Surrogate-model predictions

ML-predicted DFT-HSE06 gives a defect pair of a copper interstitial defect and a copper interstitial defect in monoclinic HfO₂ (No. 14) (remark: shallow levels aren't counted) a (+3/+2) triple donor level above the valence band of 2.18 eV.